# ML estimates for materials that may not exist (not simulated directly)

When Li3Ac4NbO10 (Cm) is calculated with ML-r2SCAN, the shear modulus μ is 58 GPa.
We ran ML-r2SCAN on the B_Ca + Ca_B antisite pair in orthorhombic Ca₂B₂O₅ (calcium pyroborate) (Ima2) (charge: 0) and found that its site-exchange energy for two neighboring atoms is 4.82 eV.
We ran ML-r2SCAN with hybrid band edges on a ML MoS₂ channel with an amorphous Si₀.₇Hf₀.₃O₂ dielectric (remark: a learned potential made the glass; this method failed a lab check) and found that its conduction band offset (insulator relative to the semiconductor) is 2.81 eV.
We ran an ML model of a dielectric-dependent hybrid + spin-orbit coupling on SrSnO3/K0.5Na0.5SbO3 on SrTiO3(001) (remark: this method failed a lab check) and found that its E_c(second layer) - E_c(first layer) is -2.40 eV.
When CuP₂Se₂O₆F₆ (2L) is calculated with ML-r2SCAN+rVV10 (remark: this method failed a lab check), the W_sep is 0.203 J/m².
When Sr3Fe2OsO9 (P-3m1) is calculated with ML-r2SCAN+U, the plasma energy ħω_p is 1.20 eV.
We ran ML-r2SCAN with HSE06's shift on amorphous Sb₀.₆₁Se₀.₃₁Al₀.₀₈ (remark: a learned potential made the glass; this method failed a lab check) and found that its estimated Tauc gap energy E_T is 0.45 eV.
When the AlGaSb (37.5% Al)/InAsSb (50% Sb) heterojunction, (001) orientation, at the in-plane lattice constant of GaSb is calculated with ML-HSE06 + spin-orbit coupling (remark: this method failed a lab check), the E_c(second layer) - E_c(first layer) is -0.95 eV.
When hexagonal TaB₂(101̄2) deposited on hexagonal MoTe₂(0001) is calculated with ML-r2SCAN+rVV10 (remark: this method failed a lab check), the ideal work of separation is 1.27 J/m².
When the Ca₀.₅Pb₀.₅HfO₃/LaScO₃ heterojunction, (001) orientation, at the in-plane lattice constant of LaInO₃ is calculated with an ML model of a dielectric-dependent hybrid + spin-orbit coupling (remark: this method failed a lab check), the E_c(second layer) - E_c(first layer) is 0.68 eV.
We ran ML-r2SCAN+rVV10 on the MoN-ended MoN(112̄0)–Pt(111) interface (remark: this method failed a lab check) and found that its ideal work of separation is 3.78 J/m².
We ran ML-r2SCAN on amorphous Ti₀.₄₇B₀.₃₂Al₀.₂₁ (remark: a learned potential made the glass) and found that its ΔE_f is -0.39 eV/atom.